Surrogate-model predictions

P-62m Pd2Si(11-21) on P63/mmc Mg(0001) by ML-predicted r2SCAN+rVV10 -> interfacial work of separation 2.26 J m⁻²
film of La(001) on LiTaO₃(112̄0) by ML-predicted r2SCAN+rVV10 (remark: this method failed a lab check: a work of adhesion's change between two substrates) -> interfacial work of separation 1.72 J m⁻²
orthorhombic YSi(111)/tetragonal Zr₃Te(110) interface by ML-predicted r2SCAN+rVV10 -> interfacial work of separation 2.96 J m⁻²
film of Al(001) on WO₃(001) by ML-predicted r2SCAN+rVV10 (remark: this method failed a lab check: a work of adhesion's change between two substrates) -> interfacial work of separation 1.49 J m⁻²